compound; symmetry; case; method; result
tetragonal La₃Hf; I4/mmm; (103) surface; ML-BEEF-vdW, on RPBE's structures; adsorption energy of OOH by BEEF-vdW 1.5 eV
monoclinic Rh₈Ge₂Sb; C2/m; (51-1) surface; an ML model of the study of adsorption in HSE06 (starting from r2SCAN's structures); adsorption energy of H by HSE06 -0.8 eV
hexagonal ScIr₃Sn₂; P6/mmm; (0001) surface; ML-r2SCAN meta-GGA; adsorption energy of CO by r2SCAN -2.1 eV
monoclinic Ta₅GeTe₁₁; C2/c; (100) surface; ML-r2SCAN meta-GGA; adsorption energy of H by r2SCAN 0.1 eV
W2InAs3; P4mm; (101) surface; ML-r2SCAN meta-GGA; adsorption energy of O by r2SCAN -0.7 eV
orthorhombic Ni₃S₂Si; Pmmn; (110) surface; ML-RPBE; adsorption energy of O by RPBE 0.7 eV
Ba3Al2GeSi; Imm2; (110) surface; ML-r2SCAN meta-GGA; adsorption energy of O by r2SCAN -2.1 eV
tetragonal Sc₅Pd₄Sn; P4/mmm; (111) surface; ML-r2SCAN meta-GGA; adsorption energy of Cl by r2SCAN -2.7 eV
tetragonal TiCoC₂; P4/nmm; (103) surface; ML-RPBE; adsorption energy of S by RPBE -1.6 eV
rhombohedral LaPt₂Au₉; R-3m; (0001) surface; ML-RPBE; adsorption energy of N by RPBE 1.8 eV
rhombohedral Hf₂TiBN; R3; (21-31) surface; an ML model of the study of adsorption in HSE06 (starting from r2SCAN's structures); adsorption energy of H by HSE06 -1.5 eV
Fe4Ni5Pt4; P2/m; (10-1) surface; ML-RPBE; adsorption energy of N by RPBE 0.0 eV